# Machine-learning estimates

ML-r2SCAN0 gives AgScSe2O8 in R-3 a low-frequency dielectric constant of 11.7.